At the ML-r²SCAN level, CaH$_2$P$_4$O$_{12}$ in P2$_1$/c, no. 14 shows a Debye temperature of the mean phonon frequency of 1242 K.